Machine-learning estimates, not calculations

Within ML-predicted r2SCAN+rVV10, monoclinic TaS3(10-1) on a SiC(110) [F-43m] substrate (remark: this method failed a lab check: work of separation) is found to have a W_sep of 0.42 J/m2.
Within ML-predicted r2SCAN+rVV10, hexagonal ZrB2(10-11) on a hexagonal Na3P(10-10) substrate (remark: this method failed a lab check: work of separation) is found to have a W_sep of 1.25 J/m2.
CsCl-type NdHg(110) on a tetragonal CoPt(100) substrate was studied in ML-predicted r2SCAN+rVV10, where its W_sep equals 3.6 J/m2.
P4/mmm TiAl(101) on Pm-3m CuAu3(111) was studied in ML-predicted r2SCAN+rVV10, where its W_sep equals 3.53 J/m2.
Within ML-predicted r2SCAN+rVV10, cubic ZrRh3(111) on a fcc Pt(110) substrate is found to have a W_sep of 4.42 J/m2.
FeB-type ZrGe(001) on a rhombohedral Ni3C(01-12) substrate was studied in ML-predicted r2SCAN+rVV10, where its W_sep equals 3.51 J/m2.
Pm-3m NdZn(111) on Im-3m Cs(100) was studied in ML-predicted r2SCAN+rVV10, where its W_sep equals 0.71 J/m2.
Within ML-predicted r2SCAN+rVV10, Fm-3m Al(100) on Fm-3m Rb2O(111) (remark: this method failed a lab check: work of separation) is found to have a W_sep of 0.42 J/m2.
Within ML-predicted r2SCAN+rVV10, tetragonal NbPd3(112) on a rhombohedral Bi4Se3(0001) substrate is found to have a W_sep of 1.41 J/m2.
Within ML-predicted r2SCAN+rVV10, LaPO4(001) covered by Rh(001) (remark: this method failed a lab check: a work of adhesion's change between two substrates) is found to have a W_sep of 1.02 J/m2.
Within ML-predicted r2SCAN+rVV10, Pm-3m CoGa(111) on P63/mmc AuSn(10-10) is found to have a W_sep of 2.65 J/m2.
hexagonal WC(10-10) on a tetragonal CdSnAs2(110) substrate was studied in ML-predicted r2SCAN+rVV10 (remark: this method failed a lab check: work of separation), where its W_sep equals 1.69 J/m2.
cubic Rb2TeCl6(100) on a β-KBiS2(11-20) substrate was studied in ML-predicted r2SCAN+rVV10, where its W_sep equals 0.35 J/m2.
orthorhombic Fe3Al2Si4(001) on a trigonal HfS2(0001) substrate was studied in ML-predicted r2SCAN+rVV10 (remark: this method failed a lab check: work of separation), where its W_sep equals 1.29 J/m2.
cubic ZrIr3(100) on a CdSb-type ZnAs(010) substrate was studied in ML-predicted r2SCAN+rVV10 (remark: this method failed a lab check: work of separation), where its W_sep equals 2.8 J/m2.
delafossite CuCrO2(01-12) on a cubic CaSe(100) substrate was studied in ML-predicted r2SCAN+rVV10, where its W_sep equals 0.63 J/m2.
Within ML-predicted r2SCAN+rVV10, hexagonal GaN(11-20) on a tetragonal CuBSe2(101) substrate is found to have a W_sep of 0.99 J/m2.
Within ML-predicted r2SCAN+rVV10, tetragonal Hf5Te4(110) on a MoSi2-type TaNi2(001) substrate is found to have a W_sep of 2.34 J/m2.
Within ML-predicted r2SCAN+rVV10, bcc V(110) on an antifluorite Mg2Si(110) substrate (remark: this method failed a lab check: work of separation) is found to have a W_sep of 2.73 J/m2.
Fm-3m HoTe(100) on F-43m ZnS(110) was studied in ML-predicted r2SCAN+rVV10 (remark: this method failed a lab check: work of separation), where its W_sep equals 0.63 J/m2.
Within ML-predicted r2SCAN+rVV10, loellingite FeAs2(101) on a cubic InP(100) substrate is found to have a W_sep of 2.08 J/m2.
Within ML-predicted r2SCAN+rVV10, cubic PbTe(100) on a chalcopyrite-type CuPN2(101) substrate is found to have a W_sep of 1.55 J/m2.
P63/mmc NiSb(0001) on Pm-3m YPd3(111) was studied in ML-predicted r2SCAN+rVV10, where its W_sep equals 3.09 J/m2.
Within ML-predicted r2SCAN+rVV10, hexagonal Co(0001) on a γ′-Cu3Al(100) substrate is found to have a W_sep of 3.58 J/m2.